{"formula": "hexagonal SmPdAs", "sg": "P6₃/mmc", "xc": "ML-r²SCAN", "33 component of the elastic stiffness tensor in Voigt notation [GPa]": 125}
{"formula": "HgMnTe2", "sg": "R3m", "xc": "ML-r²SCAN+rVV10", "33 component of the elastic stiffness tensor in Voigt notation [GPa]": 48}
{"formula": "hexagonal Sc₃TaPt₂Sn₃", "sg": "P6̄2m", "xc": "ML-r²SCAN", "33 component of the elastic stiffness tensor in Voigt notation [GPa]": 151}
{"formula": "tetragonal SrVGa₅", "sg": "P4/mmm", "xc": "ML-r²SCAN", "33 component of the elastic stiffness tensor in Voigt notation [GPa]": 112}
{"formula": "tetragonal Hf₄Mn₂Ni₂Bi₃Te₉", "sg": "P4̄2m", "xc": "ML-r²SCAN+rVV10", "33 component of the elastic stiffness tensor in Voigt notation [GPa]": 81}
{"formula": "tetragonal LaPdCuB₂", "sg": "I4̄m2", "xc": "ML-r²SCAN", "33 component of the elastic stiffness tensor in Voigt notation [GPa]": 173}
{"formula": "tetragonal Ba₂Ag₄Au₃Sn", "sg": "P4̄m2", "xc": "ML-r²SCAN", "33 component of the elastic stiffness tensor in Voigt notation [GPa]": 82}
{"formula": "orthorhombic La₃Rh₂Zn₂Fe₄", "sg": "Immm", "xc": "ML-r²SCAN", "33 component of the elastic stiffness tensor in Voigt notation [GPa]": 125}
{"formula": "triclinic Ca₈Lu₃ZnPd₁₁", "sg": "P1̄", "xc": "ML-r²SCAN", "33 component of the elastic stiffness tensor in Voigt notation [GPa]": 99}
{"formula": "orthorhombic Y₄Au₃Cu", "sg": "Pmm2", "xc": "ML-r²SCAN", "33 component of the elastic stiffness tensor in Voigt notation [GPa]": 120}
{"formula": "monoclinic CdSrTeSe", "sg": "Cc", "xc": "ML-r²SCAN+rVV10", "33 component of the elastic stiffness tensor in Voigt notation [GPa]": 53}
{"formula": "monoclinic K₆Ta₉AsS₁₇", "sg": "C2/m", "xc": "ML-r²SCAN", "33 component of the elastic stiffness tensor in Voigt notation [GPa]": 97}
{"formula": "RbNbP2O7", "sg": "Immm", "xc": "ML-r²SCAN+U", "33 component of the elastic stiffness tensor in Voigt notation [GPa]": 93}
{"formula": "triclinic Tc₄O₇", "sg": "P1", "xc": "ML-r²SCAN+U", "33 component of the elastic stiffness tensor in Voigt notation [GPa]": 359}
{"formula": "orthorhombic CaMg₄IrPd₆", "sg": "Amm2", "xc": "ML-r²SCAN", "33 component of the elastic stiffness tensor in Voigt notation [GPa]": 156}
{"formula": "trigonal Mn₉Fe₂Cu₃Ni₄S₂₄", "sg": "P31m", "xc": "ML-r²SCAN", "33 component of the elastic stiffness tensor in Voigt notation [GPa]": 122}